Hf4AlC2 [Cmcm] / ML-r²SCAN / resistivity times mean free path: 18 ×10⁻¹⁶ Ω m²
NbMnRu2 [Fm-3m] / ML-r²SCAN / resistivity times mean free path: 12 ×10⁻¹⁶ Ω m²
Sr3Lu4Sn4 [I-43m] / ML-r²SCAN / resistivity times mean free path: 131 ×10⁻¹⁶ Ω m²
HfAs [R3m] / ML-r²SCAN / resistivity times mean free path: 72 ×10⁻¹⁶ Ω m²
NaAl3Ge [P6_122] / ML-r²SCAN / resistivity times mean free path: 24 ×10⁻¹⁶ Ω m²
Sm2AgGa12 [P4/nbm] / ML-r²SCAN / resistivity times mean free path: 26 ×10⁻¹⁶ Ω m²
ordered Ho2Cd2.5Hg2.5Co3 [P4/mmm] / ML-r²SCAN / resistivity times mean free path: 26 ×10⁻¹⁶ Ω m²
Ta6Nb10Co6CuIr [Cmmm] / ML-r²SCAN / resistivity times mean free path: 17 ×10⁻¹⁶ Ω m²